At the ML-r²SCAN+rVV10 with HSE06 band edges level, hexagonal Re(10-11) on cubic InAs(110) (remark: this method failed a lab check) shows an electron barrier height of -0.54 eV.

At the ML-r²SCAN level, a neutral Sr vacancy in Ga3 Si4 Sr2 (No. 139) (strontium chemical potential at its upper limit) shows a ΔE_f of 2.53 eV.

At the ML-r²SCAN+U level, a neutral O vacancy in As2 O9 Pb1 V1 (No. 130) (oxygen chemical potential at its upper limit) shows a ΔE_f of 1.44 eV.

At the ML-r²SCAN+rVV10 with HSE06 band edges level, F-43m CuI(110) on Pbam PbZrO3(011) shows a valence band offset ΔE_v (positive if lower in PbZrO3) of 1.71 eV.

According to ML-r²SCAN+rVV10, a-Hf0.42Si0.3Al0.28O0.74N0.74 (remark: a learned potential made the glass) has an energy of formation from the elements of -2.34 eV per atom.

At the ML-HSE06 + spin-orbit coupling level, the Sn/In0.3125Al0.6875As0.25P0.75 heterojunction, strained to GaAs (001) (remark: this method failed a lab check) shows a valence band offset ΔE_v (positive if lower in In0.3125Al0.6875As0.25P0.75) of 1.29 eV.

According to ML-r²SCAN, amorphous Sr45As36Y19 oxynitride with 32% N (remark: a learned potential made the glass) has a form. energy of -2.29 eV per atom.

According to ML-r²SCAN, a (001)-oriented surface of F2 O1 Te1 (No. 4) (from the bulk band edges) has an IP of 8.19 eV.

At the ML-r²SCAN with HSE06's shift level, amorphous Al59Si32Ti9 oxide (remark: a learned potential made the glass; this method failed a lab check) shows an estimated band gap energy by the Tauc method of 4.40 eV.

According to ML-DD-r²SCANH with spin-orbit coupling, Ga1 Ir1 Se3 (No. 160) has an estimated energy gap of 1.37 eV.

According to ML-HSE06, La at the Ba position in Ag2 Ba1 Mg1 O8 V2 (No. 147) (remark: further charges may be stable) has an ε(0/1+) − E_v of 3.25 eV.

At the ML-r²SCAN level, V3Pd/GaP(110) shows a γ_int of 0.36 J/m^2.

At the ML-r²SCAN+rVV10 level, Ag2 Sb2 Sn1 Te1 (No. 3) shows an E_form of 0.01 eV per atom.

According to ML-r²SCAN, the dilute limit of Pd doping in bcc molybdenum has an E_sol relative to the pure solute element of 0.95 eV.

According to ML-r²SCAN, Br1 Cr1 Gd1 O4 (No. 12) has a bulk modulus B of 64 GPa.

According to ML-r²SCAN, Zn4Ta2O9 (C2/c) has an electronic part of the relative permittivity at the r²SCAN level of 4.26.

According to ML-r²SCAN, Sr3Ge7AsIr2Au12 (P1) has an E_form of -0.33 eV per atom.

According to ML-r²SCAN, a-Si0.89Y0.11O1.14N0.54 (remark: a learned potential made the glass) has a form. energy of -2.31 eV per atom.

According to ML-r²SCAN, Ti and Te on each other's sites in Ti5Te4 (I4/m) (charge: 0) has a ΔE for site exchange of a nearby atom pair of 4.04 eV.

At the ML model of a dielectric-dependent hybrid + spin-orbit coupling level, BaHf0.5Ti0.5O3/Sr0.5Pb0.5ZrO3 on LaInO3(001) (remark: this method failed a lab check) shows a conduction band offset ΔE_c (positive if lower in BaHf0.5Ti0.5O3) of 1.00 eV.

At the ML-r²SCAN level, Al3 Bi5 Cd6 Na2 O28 Si2 (No. 2) shows a conduction-band effective mass of 0.39 m0.

At the ML-DD-RSH-CAM level, Mg at the Al position in Al1 Cl6 I1 (No. 4) (remark: further charges may be stable) shows an ε(1−/0) − E_v of 2.12 eV.

At the ML-r²SCAN level, Ir4 La2 Sb3 Sn1 (No. 115) shows a bulk modulus B of 142 GPa.

According to ML-r²SCAN with HSE06's shift, a-Se52Ga25Ge23 (remark: a learned potential made the glass; this method failed a lab check) has an estimated band gap energy by the Tauc method of 1.16 eV.

According to ML-r²SCAN+rVV10 with HSE06 band edges, Pt(001) on PbWO4(101) (scheelite structure) has an electron barrier height of 2.62 eV.

According to ML-r²SCAN, C24H22N8O8Zn (No. 2) has a lattice contribution to the thermal conductivity at 300 K (directional average, single isotope per element, r2SCAN + BTE) of 1.47 W/m-K.

At the ML-r²SCAN+rVV10 level, a-S40Ga31Te29 (remark: a learned potential made the glass) shows a mass per unit volume of 4.31 g/cm³.

According to ML-r²SCAN, Ga2 N4 Si1 Zn1 (No. 111) has an E_form of -0.75 eV per atom.

According to ML-r²SCAN, Ga1 Y2 Zn16 (No. 160) has a bulk modulus B of 95 GPa.

According to ML-r²SCAN+rVV10 with HSE06 band edges, Fd-3m LuIr2(111) on 4H SiC(11-20) (remark: this method failed a lab check) has an electron barrier height of 1.68 eV.

At the ML-r²SCAN level, a-Ga2O3-In2O3-ZnO (30.2 mol% Ga2O3 and 24.8 mol% In2O3, balance ZnO) (remark: a learned potential made the glass) shows a total dielectric constant (electronic + ionic) of 13.5.

According to ML-r²SCAN+rVV10, La3 Sb4 Y1 (No. 65) (remark: without LO-TO splitting) has a maximum zone-center phonon frequency (no LO-TO splitting) of 159 cm⁻¹.